Approximate values: calculated results with some random noise added.

System: Te substituting for Ge or Si at the Si/Si0.75Ge0.25(001) interface (1.66×10¹⁴ atoms/cm²) (remark: the alloy is an ordered stand-in); functional: approximate HSE; relative energy (Si site in the 2nd Si atomic layer vs. main interface site): 0.0 eV.
Q: What is the approximate r²SCAN free energy of grain boundary segregation for titanium in aluminum at 600 K? A: about -0.34 eV.
With the approximate PBE0 functional, the metastable ε(2+/+) − Ev for Hf on Zr's site next to interstitial O in monoclinic ZrO2 (P21/c) works out to about 1.23 eV.
With exchange and correlation described by approximate r²SCAN, the lowest energy found at a separation of 4.44 Å relative to the nearest-neighbor pair (charge state +1) for a pair made of magnesium replacing zinc and fluorine replacing oxygen in IGZO (#10, compositionally ordered alloy) is -0.1 eV.
Turning to fluorine diffusing interstitially in θ-alumina (-1 charge state), the approximate r²SCAN E_mig along [0 1 0] amounts to about 0.4 eV.
The predicted impurity energy difference (Al0.5Ga0.5As bulk minus GaAs bulk) for manganese substituted for aluminum or gallium at the interface between Al0.5Ga0.5As and the GaAs(001) substrate (1.56×10¹⁴ atoms/cm²), using approximate HSE, is 0.00 eV.
Method: approximate HSE; property: ε(+/0) − Ev; structure: a pair made of carbon replacing nitrogen and aluminum replacing boron in hexagonal boron nitride; value: about 1.2 eV.
For Hg0.125Cd0.875S0.125Te0.875/Hg0.625Cd0.375Te on CdTe(001), the approximate HSE06 + SOC conduction band offset (second layer relative to the first layer) is -0.64 eV.
Entry for C on N's site next to O on N's site in β-Si3N4 (P63/m): approximate HSE E_bind (Fermi level in the middle of the gap, > 0 is attractive) = 1.10 eV.
